Rough figures, taken from calculations and perturbed at random.

According to approximate r2SCAN+rVV10 with HSE06 band edges, the conduction band offset E$_c$(BaTiO$_3$) − E$_c$(AgCu$_2$PS$_4$) for the tetragonal BaTiO$_3$(100)/AgCu$_2$PS$_4$(010) heterojunction equals 0.6 eV.
Property: conduction band offset E$_c$(Ag$_2$MoO$_4$) − E$_c$(Ca$_2$SnO$_4$); system: the Ag$_2$MoO$_4$(110)/Ca$_2$SnO$_4$(101) heterojunction; approximate r2SCAN+rVV10 with HSE06 band edges value: about -1.24 eV.
We consider Fd-3m Gd2Ti2O7(110) on F-43m CdSe(110) (remark: 4f levels left out), for which the approximate r2SCAN+rVV10 with HSE06 band edges conduction band offset E$_c$(Gd$_2$Ti$_2$O$_7$) − E$_c$(CdSe) is 0.4 eV.
The conduction band offset E$_c$(CaIn$_2$P$_2$) − E$_c$(SrMg$_2$Bi$_2$) that approximate r2SCAN+rVV10 with HSE06 band edges assigns to the CaIn$_2$P$_2$(0001)/SrMg$_2$Bi$_2$(0001) heterojunction is 0.30 eV.
For a system consisting of the Ag$_2$BaGeS$_4$(110)/t-ZrO$_2$(100) heterojunction, the approximate r2SCAN+rVV10 with HSE06 band edges conduction band offset E$_c$(Ag$_2$BaGeS$_4$) − E$_c$(ZrO$_2$) is about -1.54 eV.
Question: For the YN(100)/cubic PbTiO$_3$(100) heterojunction, what is the conduction band offset E$_c$(YN) − E$_c$(PbTiO$_3$) in approximate r2SCAN+rVV10 with HSE06 band edges? Answer: about -0.90 eV.
For reference, the approximate r2SCAN+rVV10 with HSE06 band edges conduction band offset E$_c$(PbO) − E$_c$(Na$_2$HgO$_2$) for the PbO(100)/Na$_2$HgO$_2$(001) heterojunction is -0.4 eV.
For reference, the approximate r2SCAN+rVV10 with HSE06 band edges conduction band offset E$_c$(AlF$_3$) − E$_c$(MgF$_2$) for the AlF$_3$(01$\bar{1}$2)/MgF$_2$(100) heterojunction is about 1.46 eV.
Within the approximate r2SCAN+rVV10 with HSE06 band edges approximation, the conduction band offset E$_c$(AlInAs$_2$) − E$_c$(Y$_2$O$_3$) for the AlInAs$_2$(112) [zincblende (110)]/Y$_2$O$_3$(110) heterojunction takes the value about -2.1 eV.
Note that the approximate r2SCAN+rVV10 with HSE06 band edges conduction band offset E$_c$(CaMg$_2$N$_2$) − E$_c$(AgGaTe$_2$) for the CaMg$_2$N$_2$(0001)/AgGaTe$_2$(101) heterojunction is 2.5 eV.
With the approximate r2SCAN+rVV10 with HSE06 band edges functional, the conduction band offset E$_c$(TlI) − E$_c$(ZnSe) for Cmcm TlI(001) on F-43m ZnSe(110) works out to about -0.76 eV.
